Rough figures, taken from calculations and perturbed at random

* HfZrO4 [Pc], nearest-neighbor pair of the O vacancy and a Ga atom occupying a Hf site, an ordered alloy: approximate HSE06 transition level above valence band (+2/+1) 0.81 eV
* wurtzite AlN [P63mc], nearest-neighbor pair of an Al vacancy and a Zr_Al substitution: approximate HSE06 location of ε(0/-1) above the valence band edge 2.29 eV
* beta-Si3N4 [P63/m], C_N substitution paired with an oxygen atom at an interstitial site: approximate HSE06 transition level above valence band (+1/0) 0.78 eV
* bixbyite Sc2O3, O vacancy beside substitutional N on the O sublattice: approximate HSE06 +2/+1 level, VBM-referenced 1.58 eV
* silicon, F_i defect and the F interstitial side by side: approximate HSE06 transition level above valence band (+2/0) 0.53 eV
* BN [F-43m], 1NN complex of C occupying one N site with a single C atom replacing B: approximate HSE06 (+1/0) level measured from the valence band maximum -0.24 eV
* wurtzite GaN, Li on Ga's site next to Sn on Ga's site: approximate HSE06 thermodynamic charge transition level (0/-1) from the valence band 0.88 eV
* rhombohedral LaAlO3, N on the O site beside a F_O substitution: approximate HSE06 +1/0 thermodynamic level (from VBM) 1.76 eV
* hexagonal La2O3, H_i interstitial: approximate HSE06 +1/-1 thermodynamic level (from VBM) 3.58 eV
* wurtzite ZnO, N on O's site next to a vacancy of O: approximate HSE06 +2/+1 charge-state transition energy above the VBM 0.16 eV
* sinoite (Si2N2O), interstitial H beside substitutional C on the N sublattice: approximate HSE06 (remark: C_N–H_i(-2) is lower with its parts further apart) transition level above valence band (0/-2) 5.48 eV
* hafnon, HfSiO4, nitrogen at an oxygen site: approximate HSE06 ε(+1/0) − E_V 1.45 eV
* rutile GeO2, N on O's site: approximate HSE06 (remark: N_O(+5) can rearrange into a lower defect; N_O(+5) may not be converged; the host may rearrange around N_O(+4); the host may rearrange around N_O(+5)) +5/+4 thermodynamic level (from VBM) 0.14 eV
* diamond, one Al atom in place of a host C atom paired with Mg occupying one C site at nearest-neighbour distance: approximate HSE06 location of ε(0/-1) above the valence band edge 1.72 eV
* bixbyite In2O3 [Ia-3], one N atom in place of a host O atom in the first coordination shell of one Zn atom in place of a host In atom: approximate HSE06 +3/+2 ionization level above the VBM 1.57 eV
* zinc-blende GaAs [F-43m], nearest-neighbor pair of a vacant Ga site and a S atom occupying an As site: approximate HSE06 0/-1 level relative to the VBM 0.43 eV
* alpha-Al2O3 [R-3c], vacancy left by a missing Al atom and the F_O substitutional defect side by side: approximate HSE06 (remark: the host may rearrange around F_O–v_Al(+2); the host may rearrange around F_O–v_Al(+1)) location of ε(+2/+1) above the valence band edge 1.06 eV
* HfO2 [Pca21], Mg_Hf-Sr_Hf pair: approximate HSE06 (remark: the host may rearrange around Mg_Hf–Sr_Hf(0); the host may rearrange around Mg_Hf–Sr_Hf(-2)) transition level above valence band (0/-2) 1.19 eV
* monoclinic ZrO2 [P21/c], nearest-neighbor pair of an O_i interstitial and an O interstitial: approximate HSE06 (remark: O_i–O_i(0) is lower with its parts further apart) E(0/-2) − E_VBM 2.39 eV
* zinc-blende GaSb, first-neighbour pair formed by a single Te atom replacing Sb and the Ga vacancy: approximate HSE06 0/-1 charge-state transition energy above the VBM -0.71 eV
* 4H-SiC [P63mc], nearest-neighbor pair of an O_i interstitial and a Sc_Si substitution: approximate HSE06 ε(-1/-3) referenced to the valence band edge 3.01 eV
* zinc-blende CdTe, In_Cd substitutional defect next to an empty Cd lattice site: approximate HSE06 thermodynamic +1/-1 level above the valence band 0.58 eV
* β-Ga2O3, Hf at a site normally held by Ga adjacent to the O monovacancy: approximate HSE06 (remark: at or just beyond a band edge in HSE06) +1/0 thermodynamic level (from VBM) 4.72 eV
* rutile (TiO2), nearest-neighbour pair of substitutional Nb on the Ti site and the Mg-on-Ti substitution: approximate HSE06 (remark: sensitive to the host's soft mode; the host may rearrange around Mg_Ti–Nb_Ti(+1)) transition level above valence band (+1/-1) 0.69 eV